| Crystal | Space group | Theory | Predicted energy band gap [eV] |
|---|---|---|---|
| Cd2PdO4 | Imma | ML-DFT-HSE06 | 1.49 |
| Y5Al2Si2Ni6Ge | Imm2 | ML-DFT-HSE06 | 0.00 |
| Mg₈SrB₆N₁₂ | #221 | ML-DFT-HSE06 | 3.44 |
| Mn4(PO4)3 | Cc | ML-DFT-HSE06 | 1.51 |
| Ba₈Mg₃ZnS₁₂ | #38 | ML-DFT-HSE06 | 3.10 |
| CaTe₂ | #205 | ML-DFT-HSE06 | 2.41 |
| C₂₆H₂₂CuN₄O₁₀ | #2 | ML-DFT-HSE06 | 3.55 |
| Cs₃K₈SbTe₄ | #87 | ML-DFT-HSE06 | 1.75 |
| Rb4ZrO4 | P42/nmc | ML-DFT-HSE06 | 4.26 |
| Na₂ReGeSbO₉ | #15 | ML-DFT-HSE06 | 3.61 |
| HgP2 | P-3m1 | ML-DFT-HSE06 | 0.26 |
| Zn₉Os₈AuSn₃Bi₆ | #157 | ML-DFT-HSE06 | 0.00 |
| K₂HgCl₂F₂ | #55 | ML-DFT-HSE06 | 3.99 |
| ZnH4PbO2 | Cc | ML-DD-r2SCANH with spin-orbit coupling | 4.21 |
| C₁₂H₂₀BPSi | #4 | ML-DFT-HSE06 | 5.20 |
| CdZn₃Se₄ | #5 | ML-evGW0 | 2.56 |
| Ba₂₈As₄O₂₇ | #4 | ML-DFT-HSE06 | 1.61 |
| In₇Ga₂₄AlN₃₂ | #215 | ML-DFT-HSE06 | 2.25 |
| Na₂ZnHfSe₄ | #70 | ML-evGW0 | 3.85 |
| Zr₈ON₆ | #225 | ML-DFT-HSE06 | 0.00 |
| MgGaGeRh | P2/m | ML-DFT-HSE06 | 0.00 |
| BiHfSe | P3m1 | ML-DFT-HSE06 | 0.00 |
| RbV₃F₉ | #191 | ML-DFT-HSE06 | 0.00 |
| K₃Rb₂H₅O₅ | #159 | ML-HSE06+D3 | 5.24 |